ML estimates for materials that may not exist (not simulated directly)

Task: estimate the ML-r2SCAN meta-GGA result for the (211) surface of Li4Ge9O20 (space group I41/a) (from the bulk band edges).
Answer: ionization potential (IP) 7.79 eV

Task: estimate the ML-HSE06 hybrid DFT result for the CuFeSe2(100) surface (space group P-42m, tetragonal) (from the bulk band edges).
Answer: ionization potential (IP) 6.21 eV

Task: estimate the ML-r²SCAN+rVV10 result for the (10-11) surface of Al2Fe2B2Se9 (space group R-3) (from the bulk band edges).
Answer: ionization potential (IP) 5.98 eV

Q: What does ML-r²SCAN+rVV10 give for the NbAsO4(101) surface (space group P21/m, monoclinic) (from the bulk band edges)?
A: The ionization potential (IP) is 7.54 eV.